A fitted model's guesses for possibly hypothetical materials (not first-principles results).

ML-r2SCAN with HSE06 band edges run on potassium fluorogermanate [P-3m1], substitutional strontium impurity at the potassium site, at the chemical potential limit most favorable to the defect (remark: further charges may be stable) finished: E_f(q = -1, EF = E_VBM) = 9.0 eV
ML-DFT (r2SCAN) run on Sc3Cu2O4 [C2/m] finished: imaginary relative permittivity (2nk) at 633 nm = 4